Estimates, from a fitted model

Columns: ML-estimated band-gap energy [electron volts]; ML-estimated modulus of rigidity [GPa]; ML-estimated formation enthalpy [eV atom⁻¹]; ML-estimated Debye temperature θ_D [kelvin]
Na0.4GeAs0.1Pb1.75S4: 2.03, 15.7, -0.56, 200
Cl7OTiV: 2.02, 6.5, -1.63, 180
DyRbSTe (#166): 2.76, 22.7, -1.84, 210
Cu0.475Ag0.025GePb1.75S4: 1.56, 18.6, -0.49, 200
KNi2O2: 1.29, 29.3, -1.21, 320
K6.3Ag2.7Bi13S24: 1.06, 18.8, -0.58, 200
AsO12P3Pb3: 4.24, 27.3, -2.03, 290
W0.95Mo0.05Se2: 1.58, 37.2, -0.65, 230